Surrogate-model predictions

| Compound | Functional | Remark | Work of separation [J/m²] |
|---|---|---|---|
| tetragonal copper zinc germanium sulfide (110) with a cubic indium arsenide (110) overlayer | ML-predicted r2SCAN+rVV10 | - | 0.8 |
| Tl(0001) on Cu2O(111) (cuprite structure) | ML-predicted r2SCAN+rVV10 | this method failed a lab check: a work of adhesion's change between two substrates | 1.2 |
| cubic barium stannate (100) with a tetragonal FeNi (101) overlayer | ML-predicted r2SCAN+rVV10 | this method failed a lab check: work of separation | 2.2 |
| tetragonal bismuth oxyiodide (001) with a trigonal neodymium oxyselenide (01-11) overlayer | ML-predicted r2SCAN+rVV10 | - | 0.4 |
| P-3m1 CaCd2Sb2(01-11) on R-3c NdAlO3(10-14) | ML-predicted r2SCAN+rVV10 | - | 0.7 |
| trigonal silica (01-11) with a cubic YZn (100) overlayer | ML-predicted r2SCAN+rVV10 | this method failed a lab check: work of separation | 2.6 |
| orthorhombic dicalcium germanide (001) with a tetragonal Nb5Ge3 (110) overlayer | ML-predicted r2SCAN+rVV10 | this method failed a lab check: work of separation | 1.8 |
| fcc rhodium (100) with a 1T-PtTe2 (0001) overlayer | ML-predicted r2SCAN+rVV10 | - | 2.4 |